ML estimates for known or invented materials.

Calculations on a-SiO2/a-HfO2 (oxide layer: 50% Cs + 50% In) with ML-r2SCAN (remark: a learned potential made the glass; this method failed a lab check; the HfO2 is largely crystalline) yield a ΔVT of -1.26 V.

With ML-r2SCAN, we obtain for amorphous SiO2/HfO2 with an oxide layer of Pa (remark: a learned potential made the glass; this method failed a lab check; the HfO2 is largely crystalline) a ΔVT of -0.21 V.

Calculations on a-SiO2/a-HfO2 (oxide layer: 75% Be + 25% Sr) with ML-r2SCAN (remark: a learned potential made the glass; this method failed a lab check; the HfO2 is largely crystalline) yield a ΔVT of -0.31 V.

Calculations on amorphous SiO2/HfO2 with an oxide layer of 50% Li and 50% Ba with ML-r2SCAN (remark: a learned potential made the glass; this method failed a lab check; the HfO2 is largely crystalline) yield a ΔVT of -1.18 V.